Learned estimates of DFT results for real and hypothetical materials

1. monoclinic germanium tetrafluoride (P21/c, monoclinic): ML-DD-RSH-CAM with spin-orbit coupling predicted energy gap 11.22 eV
2. K6Te3Pb3SeO2 (P21/m): ML-hybrid DFT (HSE06) predicted energy gap 2.01 eV
3. trigonal Ag2TeF6 (P-31m, trigonal): ML-hybrid DFT (HSE06) predicted energy gap 3.72 eV
4. tetragonal Cd4Te3I2 (I-4m2, tetragonal): ML-hybrid DFT (HSE06) predicted energy gap 2.02 eV
5. monoclinic Cs2UNpS4 (P2/m, monoclinic): ML-hybrid DFT (HSE06) predicted energy gap 0.37 eV
6. monoclinic Ag2BaSnSeS3 (Cm, monoclinic): ML-hybrid DFT (HSE06) predicted energy gap 1.25 eV
7. orthorhombic CsHgCl3 (Pnma, orthorhombic): ML-hybrid DFT (HSE06) predicted energy gap 3.41 eV
8. monoclinic Na4Nb2O3F4 (C2/m, monoclinic): ML-hybrid DFT (HSE06) predicted energy gap 1.23 eV
9. rhombohedral CdGaAsO (R3m, rhombohedral): ML-GW (G₀W₀@r2SCAN) predicted energy gap 0.74 eV
10. Sr2O3 (C2/m): ML-GW (G₀W₀@r2SCAN) predicted energy gap 5.80 eV
11. monoclinic RbLiLaAmTe4 (Pc, monoclinic): ML-hybrid DFT (HSE06) predicted energy gap 0.72 eV
12. CuSi2HgO6 (P-1): ML-hybrid DFT (HSE06) predicted energy gap 3.86 eV